Learned estimates of DFT results for known or invented materials.

We ran ML-r2SCAN+rVV10 on YAg(100) [Pm-3m] with a Ti(0001) [P6_3/mmc] overlayer and found that its shortest distance across is 2.76 Å. When NbFeSb(110) [F-43m] with a LaS(100) [Fm-3m] overlayer is calculated with ML-r2SCAN+rVV10, the shortest distance across is 2.43 Å. When Ba4Ta2O9(0001) [P6_3/m] with an InSb(100) [F-43m] overlayer is calculated with ML-r2SCAN+rVV10, the shortest distance across is 2.15 Å. When Fm-3m Co2FeSi(110) on P-3m1 MgI2(01-11) is calculated with ML-r2SCAN+rVV10, the shortest distance across is 2.59 Å. We ran ML-r2SCAN+rVV10 on Ag5SbS4(010) [Cmc2_1] with a SrTiO3(100) [Pm-3m] overlayer and found that its shortest distance across is 2.49 Å. We ran ML-r2SCAN+rVV10 on F-43m SiC(110) on Pnma CaSnO3(010) and found that its shortest distance across is 1.63 Å. When ZrNi3(0001) [P6_3/mmc] with a Zr2Se(100) [Pnnm] overlayer is calculated with ML-r2SCAN+rVV10, the shortest distance across is 2.40 Å. When LiI(100) [Fm-3m] with a La2Hf2O7(110) [Fd-3m] overlayer, lattice match 2 is calculated with ML-r2SCAN+rVV10, the shortest distance across is 1.82 Å.